Output of a DFT surrogate for materials that may not exist:

ML-HSE06 predicts that monoclinic CoAsN (P2$_1$, no. 4) has an estimated E$_{gap}$ of 0.3 eV.